compound	symmetry	case	method	remark	result
B3MoNb	#63	-	ML-DFT-r2SCAN	-	plasma energy ħω_p 5.4 eV
HfW2 on Ge(110)	-	-	ML-DFT-r2SCAN	-	interface energy per unit area 0.5 J/m^2
film of TiRe(100) on gadolinium orthogallate (001)	-	-	ML-r2SCAN+rVV10	this method failed a lab check	work per unit area to separate the interface into two free surfaces 2.9 J/m^2
BaO6SSe	#4	-	ML-DFT-r2SCAN	-	ε∞ 2.8
single-layer molybdenum ditelluride channel with an a-Hf0.8Zr0.2O2 dielectric	-	-	ML-r2SCAN with hybrid band edges	a learned potential made the glass; this method failed a lab check	ΔEc (Hf0.8Zr0.2O2 relative to MoTe2) 1.7 eV
MgZr4Fe4Cu	Immm	(001) surface	ML-DFT-r2SCAN	-	γ_surf 1.5 J/m^2
LaPtCu2	R3m	-	ML-DFT-r2SCAN	-	ΔEf -0.5 eV per atom
BaTmAgTe3	Cmcm	Ag migration by the interstitial mechanism, charge: 1, path: the easiest	ML-HSE06 on a learned potential's paths	-	diffusion barrier 0.7 eV
non-crystalline 73ZnO-14GeO2-13WO3 (mol%)	-	-	ML-r2SCAN+rVV10	a learned potential made the glass	elastic modulus (E) 77 GPa
Ge3HoNi5	#62	-	ML-DFT-r2SCAN	-	plasma energy ħω_p 2.6 eV
film of molybdenum(110) on lutetium pyrosilicate (010), coincidence cell 2	-	-	ML-r2SCAN+rVV10	this method failed a lab check	work per unit area to separate the interface into two free surfaces 1.4 J/m^2
non-crystalline Ge30Te47Si23	-	-	ML-r2SCAN+D3	a learned potential made the glass	energy of formation (E_form) 0.1 eV per atom
Rb2SnI6	Fm-3m	-	ML-r2SCAN+rVV10	without LO-TO splitting	top zone-centre optical mode 171 cm^-1
Cu2GaO2S	#9	-	ML-DFT-r2SCAN	-	bulk modulus K 112 GPa
copper(100)/ScNiBi(110) interface	-	-	ML-r2SCAN+rVV10 with HSE06 band edges	this method failed a lab check	n-SBH 0.2 eV
non-crystalline Si35Ge15Te50	-	-	ML-r2SCAN+rVV10	a learned potential made the glass	mass density (ρ) 4.5 g/cm^3
trisilicon tetranitride	#159	C_N center	ML-r2SCAN with HSE06 band edges	further charges may be stable	E(0/+) - E_VBM 1.3 eV
O10SSeSr4	#5	-	ML-DFT-r2SCAN	-	conduction-band effective mass 0.8 m_0
C5H9ZrCl3CuHfO3	Cc	-	ML-r2SCAN+rVV10	-	hole effective mass 21 m_0
BiO11P3Sr2	#1	-	ML-DFT-r2SCAN	-	ε∞ 3.0
ErGaS5Sr2	#36	La_Sr center, under the most favorable growth conditions for the defect	ML-r2SCAN with HSE06 band edges	further charges may be stable	formation energy for EF in the middle of the band gap -0.6 eV
Ge4RbRh	#19	As_Ge center	ML-DFT-HSE06	further charges may be stable	E(−/0) - E_VBM 0.7 eV
rhodium ditelluride/single-layer zirconium nitride chloride	-	-	ML-r2SCAN+rVV10 with HSE06 band edges	this method failed a lab check	n-SBH 0.5 eV
Sn(100) on VC(001) (rock salt structure)	-	-	ML-r2SCAN+rVV10	this method failed a lab check	reversible work per unit area to separate the interface into two free surfaces 1.1 J/m^2